## Rb2MnS2 [Ibam], at 300 K
ML-r2SCAN+rVV10 results
lattice thermal diffusivity: 1.04 mm²/s